Surrogate-model predictions

the I4₁/amd Sn(100)/P2₁/c ZrO₂(11-1) interface was studied in estimated r2SCAN+rVV10 (remark: this method failed a lab check: work of separation), where its work of separation equals 0.53 J/m². the Fd-3m ZrMo₂(111)/C2/c CaAl₄O₇(100) interface was studied in estimated r2SCAN+rVV10 (remark: this method failed a lab check: work of separation), where its work of separation equals 1.91 J/m². Within estimated r2SCAN+rVV10, the P4/mbm RbAlF₄(001)/I4₁/a CaMoO₄(001) interface is found to have a work of separation of 0.22 J/m². the P4/mmm Sr₂Nb₅O₉(001)/P4/mmm Ba₂Nb₅O₉(001) interface was studied in estimated r2SCAN+rVV10, where its work of separation equals 2.69 J/m².